Machine-learning estimates, not calculations

surrogate DFT-HSE06 predicts that the N–Co complex (N(Se)–Co(i)) in 2H-tungsten(IV) selenide has a binding energy of the complex (N(Se)[-1] + Co(i)[+1] → (N(Se)–Co(i))[0], > 0 is attractive) of 0.72 eV.
ML-estimated DFT-HSE06 gives the vacancy–Li complex (V(B)–Li(i)) in h-boron nitride (space group P6_3/mmc, no. 194) a binding energy of the complex (neutral defects, > 0 is attractive) of 6.2 eV.
ML-predicted DFT-HSE06 gives the Ca–La complex (Ca(Zr)–La(Zr)) in ordered Hf0.5Zr0.5O2 (space group Pc, no. 7) (an ordered alloy) (remark: shallow levels aren't counted) a transition level ε(-3/-1) measured down from the CBM of 4.11 eV.
ML-predicted DFT-HSE06 predicts that the F–Te complex (F(Ge)–Te(Ge)) in germanium (Ge) has a binding energy of the complex (F(Ge)[-1] + Te(Ge)[+2] + 2 e⁻ → (F(Ge)–Te(Ge))[-1], > 0 is attractive) of 2.06 eV.
estimated DFT-HSE06 predicts that the Ca–Cu complex (Ca(Ga)–Cu(i)) in beta-gallium sesquioxide has a binding energy of the complex (neutral defects, > 0 is attractive) of 4.07 eV.
estimated DFT-HSE06 gives the Sb–Ti complex (Sb(Al)–Ti(Al)) in aluminium nitride (AlN) a binding energy of the complex (Fermi level at the conduction band minimum, > 0 is attractive) of 0.4 eV.
estimated DFT-HSE06 gives the S–Zr complex (S(Se)–Zr(Zn)) in zinc monoselenide (ZnSe) a binding energy of the complex (Fermi level at the valence band maximum, > 0 is attractive) of 0.08 eV.
ML-estimated DFT-HSE06 gives the Sc–Li complex (Sc(Hf)–Li(i)) in o-hafnium(IV) oxide (space group Pca2_1, no. 29) a binding energy of the complex (Sc(Hf)[0] + Li(i)[+1] → (Sc(Hf)–Li(i))[+1], > 0 is attractive) of 0.26 eV.
ML-DFT-HSE06 gives the Cl–H complex (Cl(C)–H(C)) in 4H-carborundum a binding energy of the complex (Cl(C)[+1] + H(C)[-1] → (Cl(C)–H(C))[0], > 0 is attractive) of 2.6 eV.
surrogate DFT-HSE06 gives the Cl–Hf complex (Cl(O)–Hf(Al)) in theta-aluminum(III) oxide a binding energy of the complex (Cl(O)[+1] + Hf(Al)[-1] → (Cl(O)–Hf(Al))[0], > 0 is attractive) of 1.28 eV.
ML-predicted DFT-r2SCAN gives interstitial Fe diffusion in rutile tin(IV) oxide (space group P4_2/mnm, no. 136) (charge state +1) a migration barrier of 0.29 eV.
estimated DFT-HSE06 predicts that the La–Mo complex (La(Zr)–Mo(Zr)) in monoclinic zirconium(IV) oxide (remark: shallow levels aren't counted) has a transition level ε(-1/0) measured down from the CBM of 1.73 eV.
ML-estimated DFT-HSE06 gives Cd on In's site next to Si on In's site in CuAu-I ordered InGaAs2 (space group P-4m2) (an ordered alloy) a binding energy of the complex (Cd(In)[-1] + Si(In)[+1] → (Cd(In)–Si(In))[0], > 0 is attractive) of 0.3 eV.
ML-DFT-HSE06 predicts that diffusion of the Hf(Si)-V(Si) complex in elemental silicon (Si) (charge state 0) has a migration barrier of 2.51 eV.
ML-DFT-HSE06 predicts that the Sn–K complex (Sn(Si)–K(i)) in low quartz (silicon(IV) oxide) has a binding energy of the complex (neutral defects, > 0 is attractive) of 2.67 eV.
ML-estimated DFT-HSE06 gives a substitutional Ba impurity at the Al site adjacent to vanadium in an interstitial position in aluminium arsenide (AlAs) (remark: shallow levels aren't counted) a transition level ε(0/+1) measured from the VBM of 1.08 eV.
estimated DFT-HSE06 predicts that the Ga–S complex (Ga(Zn)–S(Te)) in zinc telluride (ZnTe) (remark: shallow levels aren't counted) has a transition level ε(-1/+1) measured from the VBM of 1.96 eV.
estimated DFT-r2SCAN gives interstitial Ru diffusion in gallium monophosphide (GaP) (charge state +1) a migration barrier of 0.79 eV.
ML-estimated DFT-HSE06 gives the Al–Zr complex (Al(Si)–Zr(Si)) in beta-trisilicon tetranitride a binding energy of the complex (Al(Si)[0] + Zr(Si)[0] → (Al(Si)–Zr(Si))[0], > 0 is attractive) of 0.07 eV.
ML-estimated DFT-HSE06 predicts that Au on C's site next to interstitial F in C (space group Fd-3m) (remark: shallow levels aren't counted) has a transition level ε(-3/-2) measured from the VBM of 4.91 eV.
estimated DFT-HSE06 predicts that the Be–N complex (Be(Si)–N(O)) in zircon-type hafnium(IV) silicate has a binding energy of the complex (Be(Si)[0] + N(O)[+4] → (Be(Si)–N(O))[+4], > 0 is attractive) of 4.89 eV.
ML-predicted DFT-HSE06 gives the Ag–P complex (Ag(Ge)–P(Ge)) in zinc-blende Si0.5Ge0.5 (an ordered alloy) a binding energy of the complex (Ag(Ge)[0] + P(Ge)[+1] → (Ag(Ge)–P(Ge))[+1], > 0 is attractive) of 0.29 eV.
ML-predicted DFT-HSE06 predicts that the Ag–vacancy complex (Ag(Y)–V(Y)) in cubic yttrium sesquioxide (remark: shallow levels aren't counted) has a transition level ε(-2/-1) measured down from the CBM of 3.56 eV.
surrogate DFT-HSE06 gives the S–Co complex (S(O)–Co(i)) in zinc monoxide (ZnO) (remark: shallow levels aren't counted) a transition level ε(+1/+2) measured from the VBM of 1.33 eV.
ML-DFT-HSE06 gives the Se–vacancy complex (Se(As)–V(Ga)) in gallium monoarsenide (GaAs) (remark: shallow levels aren't counted) a transition level ε(-1/0) measured from the VBM of 0.23 eV.
estimated DFT-HSE06 predicts that W on La's site next to interstitial Li in hexagonal La2O3 (space group P-3m1) has a binding energy of the complex (W(La)[-3] + Li(i)[+1] → (W(La)–Li(i))[-2], > 0 is attractive) of 1.05 eV.
ML-estimated DFT-r2SCAN gives diffusion of the Cr(Pt)-V(Pt) complex in platinum (Pt) a migration barrier of 1.25 eV.
ML-estimated DFT-HSE06 predicts that the La–Sc complex (La(Si)–Sc(Si)) in zirconium(IV) silicate (ZrSiO4) (space group I4_1/amd, no. 141) has a binding energy of the complex (Fermi level at the valence band maximum, > 0 is attractive) of 0.05 eV.
ML-estimated DFT-r2SCAN gives diffusion of the Cd(Cu)-V(Cu) complex in copper (Cu) a migration barrier of 0.86 eV.
surrogate DFT-HSE06 predicts that the Al–Nb complex (Al(Mo)–Nb(Mo)) in 2H-moly disulfide (space group P6_3/mmc, no. 194) (remark: shallow levels aren't counted) has a transition level ε(-2/-1) measured from the VBM of 0.35 eV.
ML-DFT-r2SCAN predicts that interstitial Ba diffusion in gallium mononitride (GaN) (charge state +2) has a migration barrier of 1.4 eV.
estimated DFT-HSE06 gives the K–Ni complex (K(i)–Ni(i)) in magnesium monoxide (MgO) a binding energy of the complex (Fermi level at the conduction band minimum, > 0 is attractive) of 0.22 eV.